The following values are all machine-learning estimates of the named functional's results, rather than calculations or measurements. Some random noise has been added.

In ML-HSE06, the binding energy of the added interstitial associated with the defect in Si made by adding one Nb atom in an interstitial position to a vacancy whose nearest neighbours include four As (remark: all defects neutral) is 1.4 eV.
With ML-HSE06, the neutral-pair binding energy (positive when the pair is more stable than its separate neutral parts) for the nearest-neighbour configuration of Re occupying one Si site and interstitial B in silicon is 2.8 eV.
Note on the interface between Ag(111) and CuAl2-type Ni2B(112) containing 4.2e14 B atoms per square centimetre (remark: this method has passed no lab check, and failed one on pairs that react): relaxed work of separation (cost per unit area of detaching the film, with the impurity on the more favourable face) with ML-r2SCAN+rVV10 is about 2.77 J/m².
Within ML-r2SCAN, the best-site segregation energy (interface minus semiconductor interior) for N substituting for Si at the boundary between Si(001) and a film of PtGe2 (remark: an idealized interface) comes to -2.2 eV.
With ML-r2SCAN, the dopant segregation energy (best interface site relative to the semiconductor interior, negative if the interface is preferred) for a single Zn atom replacing Ge at the Au/Ge(001) interface (remark: an idealized interface) is about 0.0 eV.
The predicted binding energy (neutral pair relative to its separate neutral parts, positive if bound) for zinc-blende InP with a single Cl atom replacing P sitting right next to the C_In substitutional defect, using ML-HSE06, is 1.5 eV.
For the 1NN complex of the Zn_i defect with vanadium substituting for In in InP (F-43m), ML-HSE06 gives the pairing energy (isolated neutral defects minus neutral pair, positive if bound) as 1.03 eV.
Method: ML-HSE06; property: pairing energy (isolated neutral defects minus neutral pair, positive if bound); structure: La on a host lattice site immediately neighbouring a monovacancy in silicon; value: 3.35 eV.
In ML-HSE06, the defect-defect binding energy associated with GaN with the Ta_Ga substitutional defect sitting right next to P occupying one N site (remark: all defects neutral) is about 0.17 eV.
Question: For the defect in silicon made by adding an extra Pd atom between lattice sites to the Te3V complex, what is the interstitial detachment energy (cost of moving the added interstitial far from the cluster, all species neutral) in ML-HSE06? Answer: 1.44 eV.
The ML-HSE06 data give the binding energy (drop in energy from two distant neutral defects to one neutral pair) for a defect pair in Ge with one Mo atom in place of a host Ge atom next to Re occupying one Ge site as 1.4 eV.
Using ML-r2SCAN, we find that the segregation energy for the Hf interstitial in the interfacial region of Mo3Ga (relaxed from COD 4003990)/Si(001) (remark: an idealized interface) is -2.7 eV.
Based on ML-HSE06, the defect-defect binding energy for Fe at a site normally held by Cu next to a vacant O site in cuprite Cu2O (remark: all defects neutral) is estimated at about 0.5 eV.
Entry for an interstitial N atom immediately neighbouring an interstitial Sc atom in SiC (F-43m): ML-HSE06 neutral-pair binding energy = 3.5 eV.
The ML-HSE06 result for the binding energy (cost of moving the two defects far apart, all species neutral) of one Bi atom in place of a host Ga atom and one Pt atom in place of a host Ga atom on neighbouring sites in GaP (F-43m) is 1.09 eV.
For a system consisting of an extra Cl atom between lattice sites immediately neighbouring O on the N sublattice in bulk hexagonal BN (remark: all defects neutral), the ML-HSE06 defect-defect binding energy is 4.5 eV.
Checked the ML-r2SCAN relaxed work of separation (impurity left on the energetically preferred surface) for Au(111) on TiSi2(010) (C49 structure) with 8.0 B atoms per square nanometre where the two meet (remark: not checked against measurements) and got 1.4 J/m².
